Learned estimates of DFT results

Within ML-r2SCAN+rVV10, BaAg2SnAs (I4mm) is found to have an ω_p of 3.92 eV.
Within ML-r2SCAN+rVV10 with HSE06 band edges, a MnPt (101) (P4/mmm)/InSe (0001) (P63/mmc) stack (remark: this method failed a lab check) is found to have an E_c − E_F at the interface of -0.05 eV.